Machine-learning estimates, not calculations

formula, theory, remark, result
Ru(0001) on SiO2(111) (α-cristobalite structure), ML-r²SCAN+rVV10, this method failed a lab check: a work of adhesion's change between two substrates, ideal work of separation (W_sep) 1.03 J/m^2
Fm-3m PbSe(110) on Pbcn AlTaO4(010), ML-r²SCAN+rVV10, -, separation work 0.59 J/m^2
mercury polonide (110) [Fm-3m] on a Sr2GeSe4 (100) [Ama2] substrate, ML-r²SCAN+rVV10, this method failed a lab check: work of separation, separation work 0.68 J/m^2
tantalum monoboride (010) [Cmcm] on a lead selenide (100) [Fm-3m] substrate, ML-r²SCAN+rVV10, this method failed a lab check: work of separation, separation work 2.62 J/m^2
zinc oxide (10-10) [P63mc] on a lanthanum borate (101) [Pnma] substrate, ML-r²SCAN+rVV10, -, separation work 1.09 J/m^2
tungsten ditelluride (001) [Pmn21] on a beryllium oxide (10-10) [P63mc] substrate, ML-r²SCAN+rVV10, this method failed a lab check: work of separation, separation work 0.31 J/m^2
nickel (001)–dimolybdenum carbide (110) interface, ML-r²SCAN+rVV10, "this method has passed no lab check, and failed one on pairs that react", ideal work of separation (W_sep) 4.23 J/m^2
cadmium telluride (110) [F-43m] on a lanthanum tantalate (001) [P21/c] substrate, ML-r²SCAN+rVV10, -, separation work 0.41 J/m^2
silver (111)–scandium phosphate (100) interface, ML-r²SCAN+rVV10, this method failed a lab check: a work of adhesion's change between two substrates, ideal work of separation (W_sep) 0.56 J/m^2
ytterbium disilicide (10-11) [P6/mmm] on a MgAu (110) [Pm-3m] substrate, ML-r²SCAN+rVV10, -, separation work 1.5 J/m^2
Fm-3m YB12(110) on Ama2 Sr2GeSe4(100), ML-r²SCAN+rVV10, this method failed a lab check: work of separation, separation work 1.15 J/m^2
Ba3SnO (100) [Pm-3m] on an iridium (100) [Fm-3m] substrate, ML-r²SCAN+rVV10, -, separation work 3.02 J/m^2